Surrogate-model predictions (not calculations)

We ran ML-HSE06 on Zn₄Si₁₂Ag₂HgOs₂ (I4/mmm, no. 139) and found that its predicted band gap is 0.0 eV.
We ran ML-HSE06 on BaPa₂O₆ (P3̄m1, no. 164) and found that its predicted band gap is 4.8 eV.
When PbSnSe2 (P4/mmm) is calculated with ML-HSE06, the predicted band gap is 0.0 eV.
When MnCoNi2Te2S2 (R3m) is calculated with ML-HSE06 with spin-orbit coupling, the predicted band gap is 0.0 eV.
We ran ML-HSE06 on BaPb₁₅Zr₁₆O₄₈ (Imm2, no. 44) and found that its predicted band gap is 3.8 eV.
We ran ML-GW (G₀W₀@r2SCAN) on Sr3Am4O9 (R3) and found that its predicted band gap is 1.5 eV.
When C₁₈H₁₇BrO₂S (P4̄3n, no. 218) is calculated with ML-HSE06, the predicted band gap is 4.4 eV.
We ran ML-G0W0 with spin-orbit coupling on RbNa₂SbO₄ (P1, no. 1) and found that its predicted band gap is 5.6 eV.
We ran ML-HSE06 on Tl₂LaYO₄ (P2/m, no. 10) and found that its predicted band gap is 2.5 eV.
We ran ML-HSE06 on ThNbCo₂Sb₂ (P4̄m2, no. 115) and found that its predicted band gap is 1.2 eV.
When ordered Sc₂Te₂.₅Se₂S₁₀.₅ (P2₁, no. 4) is calculated with ML-DD-r2SCANH with spin-orbit coupling, the predicted band gap is 1.8 eV.
When Cu₇PSe₆ (Pna2₁, no. 33) is calculated with ML-HSE06 with spin-orbit coupling, the predicted band gap is 1.1 eV.
We ran ML-DD-r2SCANH with spin-orbit coupling on Ba₃GeO (Pnma, no. 62) and found that its predicted band gap is 0.7 eV.
We ran ML-HSE06 on CsTlTe (C2/m) and found that its predicted band gap is 1.7 eV.
When NiGeTi2O8 (Pnnm) is calculated with ML-HSE06, the predicted band gap is 1.7 eV.
When Ca₃(PO₄)₂ (R3̄m, no. 166) is calculated with an ML model of an optimally tuned hybrid, the predicted band gap is 9.2 eV.
When MnV₂Mo₃ (P4/mmm, no. 123) is calculated with ML-HSE06, the predicted band gap is 0.0 eV.
When Mg₄PtSe₅ (Cm, no. 8) is calculated with ML-HSE06, the predicted band gap is 1.2 eV.
We ran ML-GW (G₀W₀@HSE06) on TiTe₂ (P6₃/mmc, no. 194) and found that its predicted band gap is 0.2 eV.
When BeIn2SnP4 (I-4) is calculated with an ML model of an optimally tuned hybrid with spin-orbit coupling, the predicted band gap is 1.7 eV.
When MgIrPd (Pmmn, no. 59) is calculated with ML-HSE06, the predicted band gap is 0.0 eV.
When C12H10Co2O11S2 (C2/c) is calculated with ML-HSE06, the predicted band gap is 3.4 eV.
We ran ML-HSE06 on OSi₃₂C₃₂ (P3̄m1, no. 164) and found that its predicted band gap is 1.9 eV.
When NaLaScSbO₆ (P2₁, no. 4) is calculated with ML-HSE06, the predicted band gap is 5.8 eV.